A fitted model's guesses for materials that may not exist

Calculations on the (112) surface of VMoPt2 (space group Cmmm) with ML-r²SCAN yield a surface energy γ of 2.4 J/m2.
Calculations on the (331) surface of Al$_2$Th$_3$Si$_4$ (space group Fddd, No. 70) with ML-r²SCAN yield a surface energy γ of 1.1 J/m2.
Calculations on the (100) surface of VCo2SiPd (space group Pnma) with ML-r²SCAN yield a surface energy γ of 2.2 J/m2.
Calculations on the (010) surface of La$_3$AsS$_6$ (space group C2/m, No. 12) with ML-r²SCAN+rVV10 yield a surface energy γ of 0.6 J/m2.
Calculations on the (001) surface of Cr$_4$W (space group I4/m, No. 87) with ML-r²SCAN yield a surface energy γ of 2.9 J/m2.
With ML-r²SCAN, we obtain for the (010) surface of Li$_2$Tl$_2$GeTe$_4$ (space group Fmm2, No. 42) a surface energy γ of 0.2 J/m2.
With ML-r²SCAN, we obtain for the (0001) surface of BeRu$_7$Sc$_6$ (space group R$\bar{3}$, No. 148) a surface energy γ of 2.0 J/m2.
With ML-r²SCAN+rVV10, we obtain for the (001) surface of Ga2SiS (space group P-4m2) a surface energy γ of 0.9 J/m2.